Rough figures, taken from calculations and perturbed at random

4H-SiC (space group P63mc), Si on C's site by approximate HSE06 hybrid DFT → ε(+1/0) − E<sub>v</sub> 0.54 eV
cubic Sc2O3 (space group Ia-3), Mg on Sc's site next to interstitial H by approximate HSE06 hybrid DFT → binding energy (Fermi level in the middle of the gap, positive if bound) 0.43 eV
ZrSiO4 (space group I41/amd), N on O's site next to P on Si's site by approximate HSE06 hybrid DFT → binding energy ((N<sub>O</sub>–P<sub>Si</sub>) (q = +1) from N<sub>O</sub> (q = 0) + P<sub>Si</sub> (q = +1), positive if bound) 0.19 eV
silicon-I, pair made of a single vacancy and an Al substitutional (V<sub>Si</sub>–Al<sub>Si</sub>) by approximate HSE06 hybrid DFT → ε(+1/0) − E<sub>v</sub> 0.24 eV
wurtzite ZnO (space group P63mc), Al on Zn's site next to a vacancy of Zn by approximate HSE06 hybrid DFT → binding energy ((Al<sub>Zn</sub>–V<sub>Zn</sub>) (q = 0) from Al<sub>Zn</sub> (q = +1) + V<sub>Zn</sub> (q = -1), positive if bound) 0.76 eV
monoclinic ZrO2 (space group P21/c), F on O's site next to F on O's site by approximate HSE06 hybrid DFT → binding energy (neutral pair from neutral constituents, positive if bound) 0.12 eV
alpha-quartz germania (space group P3<sub>1</sub>21), pair made of Y incorporated on the Ge sublattice and F incorporated on the O sublattice (Y<sub>Ge</sub>–F<sub>O</sub>) by approximate HSE06 hybrid DFT (remark: Y_Ge can rearrange into a lower defect) → binding energy (Fermi level at the conduction band minimum, positive if bound) 0.06 eV
wurtzite aluminum nitride (space group P6<sub>3</sub>mc), pair made of Zr incorporated on the Al sublattice and C incorporated on the N sublattice (Zr<sub>Al</sub>–C<sub>N</sub>) by approximate HSE06 hybrid DFT → binding energy (Fermi level in the middle of the gap, positive if bound) 1.16 eV
fluorite-type calcium fluoride, C<sub>i</sub> diffusion, q=-2, unpaired electrons: 2 by approximate HSE06 hybrid DFT (remark: In r2SCAN a form with the displaced host atom further from the guest, or the host further rearranged, lies up to 0.3 eV below the lowest compact form) → migration barrier within the (1 1 1) plane 0.47 eV
ordered Hf<sub>0.5</sub>Zr<sub>0.5</sub>O<sub>2</sub> (space group Pc), pair made of a Hf-site vacancy and Ta incorporated on the Hf sublattice (V<sub>Hf</sub>–Ta<sub>Hf</sub>), an ordered alloy by approximate HSE06 hybrid DFT (remark: Ta_Hf–v_Hf(-4) may not be converged; v_Hf can rearrange into a lower defect) → binding energy ((Ta<sub>Hf</sub>–V<sub>Hf</sub>) (q = -4) from Ta<sub>Hf</sub> (q = 0) + V<sub>Hf</sub> (q = -4), positive if bound) -0.02 eV
hexagonal lanthana, pair made of an interstitial H atom and an O-site vacancy (H<sub>i</sub>–V<sub>O</sub>) by approximate HSE06 hybrid DFT → binding energy ((V<sub>O</sub>–H<sub>i</sub>) (q = +3) from V<sub>O</sub> (q = +2) + H<sub>i</sub> (q = +1), positive if bound) -0.72 eV
diamond-cubic germanium, pair made of an In substitutional and an Al substitutional (In<sub>Ge</sub>–Al<sub>Ge</sub>) by approximate HSE06 hybrid DFT → binding energy ((Al<sub>Ge</sub>–In<sub>Ge</sub>) (q = -2) from Al<sub>Ge</sub> (q = -1) + In<sub>Ge</sub> (q = -1), positive if bound) -1.29 eV